# Values estimated by a neural network for possibly hypothetical materials (not simulated directly)

We ran ML-r2SCAN+rVV10 on CrB(010)/AgScSe2(10-10) (remark: this method failed a lab check) and found that its W_sep is 2.2 J m⁻².
We ran ML-r2SCAN+rVV10 on BiRbGeO4 (#14) and found that its formation energy per atom is -1.8 eV atom⁻¹.